Q: What does ML-DFT-r2SCAN give for Mo$_5$Si$_3$ on an AlP (110) substrate?
A: The interfacial energy γ is 1.70 J/m^2.

Q: What does ML-r²SCAN+rVV10 give for melt-quenched amorphous GeTeSe (atomic ratio Ge:Te:Se = 16:48:36) (remark: a learned potential made the glass)?
A: The ΔE$_f$ is -0.01 eV atom⁻¹.

Q: What does ML-DFT-r2SCAN give for Al(SO$_4$)F [#15] (300 K)?
A: The lattice thermal conductivity without isotope scattering is 7.9 W m-1 K-1.

Q: What does ML-r²SCAN+rVV10 give for Be$_2$Si$_2$SbP$_3$ [#5]?
A: The hole mass is 0.36 m_e.

Q: What does ML-r²SCAN with HSE06 band edges give for YCu$_2$ on a Si (100) substrate (remark: this method failed a lab check)?
A: The Schottky barrier Φ$_n$ is 0.17 eV.

Q: What does ML-DFT-r2SCAN give for the (100) surface of C16H18S2 [P-1]?
A: The γ$_{surf}$ is 0.03 J/m^2.

Task: estimate the ML-DFT-r2SCAN result for CdGa2S4 [I-4].
Answer: r2SCAN high-frequency relative permittivity 5.30

Task: estimate the ML-DFT-r2SCAN result for gadolinium trihydroxide [#43].
Answer: high-frequency dielectric constant 3.14

Q: What does ML-r²SCAN+U and HSE06 give for manganese perrhenate [#12]?
A: The static dielectric constant ε$_0$ is 5.75.

Q: What does ML-r²SCAN+rVV10 give for amorphous As41In3Se56 (remark: a learned potential made the glass)?
A: The material density is 4.52 g/cc.

Q: What does ML-r²SCAN+rVV10 with HSE06 band edges give for the TiB$_2$ (10-11)/cubic ZrO$_2$ (111) interface, coincidence cell 3 (remark: this method failed a lab check)?
A: The Schottky barrier Φ$_n$ is 1.27 eV.

Task: estimate the ML-DFT-r2SCAN result for K$_3$AgSn$_2$O$_6$ [#4].
Answer: hole mass 5.7 m_e

Q: What does ML-r²SCAN+rVV10 give for the CdBr$_2$ bilayer (space group No. 166) (remark: this method failed a lab check)?
A: The ideal work of separation is 0.185 J/m^2.

Task: estimate the ML model of a dielectric-dependent hybrid+SOC result for the interface of β-In$_{0.25}$Al$_{0.75}$GaO$_3$ with β-Al$_{1.5}$In$_{0.25}$Ga$_{0.25}$O$_3$ (substrate: β-Al$_{1.25}$Ga$_{0.75}$O$_3$(010)) (remark: this method failed a lab check).
Answer: VBO (β-Al$_{0.75}$In$_{0.25}$GaO$_3$ − β-Al$_{1.5}$In$_{0.25}$Ga$_{0.25}$O$_3$) 0.26 eV

Q: What does ML-r²SCAN+rVV10 give for Tl (0001) on a B-terminated rhombohedral MoB2-structured MoB$_2$ (0001) substrate (remark: this method failed a lab check)?
A: The work of separation W$_{sep}$ is 1.52 J/m^2.

Task: estimate the ML model of a learned potential result for melt-quenched amorphous GaGeAsTe (atomic ratio Ga:Ge:As:Te = 17:53:12:18).
Answer: mass density ρ$_m$ 5.03 g/cc

Task: estimate the ML-DFT-r2SCAN result for Sb as a dilute alloying solute in α-aluminium.
Answer: heat of solution ΔH$_{sol}$ from the pure element 1.37 eV

Task: estimate the ML-r²SCAN+rVV10 result for the TaSe$_2$/monolayer PbI$_2$ contact.
Answer: W$_{ad}$ (unrelaxed) 0.20 J/m^2

Task: estimate the ML-DFT-r2SCAN result for Y$_5$AsS$_6$ [#188].
Answer: elastic shear modulus 34.4 GPa

Task: estimate the ML-r²SCAN and HSE06 result for Sm3(BO3)S3 [P-1].
Answer: high-frequency dielectric constant 5.15

Q: What does ML-r²SCAN+rVV10 with HSE06 band edges give for the TaN (100)/monolayer MoSi$_2$N$_4$ contact (remark: this method failed a lab check)?
A: The Schottky barrier Φ$_n$ is -0.15 eV.

Q: What does ML-r²SCAN+U give for CsFeMoO5 [C2/c]?
A: The elastic shear modulus is 14.2 GPa.

Q: What does ML-DFT-r2SCAN give for Al12C3SeN2O6 [P-4m2]?
A: The elastic shear modulus is 74 GPa.

Task: estimate the ML-r²SCAN+rVV10 result for AgC$_5$O$_3$NH$_4$Se [#5].
Answer: incompressibility 22.5 GPa

Task: estimate the ML-DFT-r2SCAN result for YMg3As3 [Pnma].
Answer: estimated band gap 0.89 eV

Task: estimate the ML-r²SCAN with HSE06 band edges result for an Y antisite on the In site in YIn$_5$As$_6$ [#8] (in the growth regime where the defect forms most readily) (remark: further charges may be stable).
Answer: defect formation energy at mid-gap 1.14 eV

Task: estimate the ML-DFT-r2SCAN result for Ra$_2$Ca(LiPO$_4$)$_2$(Li$_2$PO$_4$)$_2$ (011) [#14] (from the bulk band edges).
Answer: valence band maximum below the vacuum level 5.62 eV

Q: What does ML-DFT-r2SCAN give for LuRe$_3$O$_{12}$ [#101]?
A: The incompressibility is 20.7 GPa.

Task: estimate the ML-r²SCAN with HSE06 band edges result for NbSn$_2$ on a diamond (100) substrate (remark: this method failed a lab check).
Answer: Schottky barrier Φ$_n$ 4.13 eV

Task: estimate the ML-DFT-r2SCAN result for SnNdAlGeO$_6$ (10-10) [#194] (remark: 4f levels left out).
Answer: valence band maximum below the vacuum level 5.43 eV

Task: estimate the ML-r²SCAN+D3 result for melt-quenched amorphous AsTeSe (atomic ratio As:Te:Se = 14:72:14) (remark: a learned potential made the glass).
Answer: estimated E$_g$ (without band tails) 0.94 eV

Q: What does an ML model of a learned potential give for melt-quenched amorphous GeAsSbTe (atomic ratio Ge:As:Sb:Te = 49:10:14:27)?
A: The mass density ρ$_m$ is 5.35 g/cc.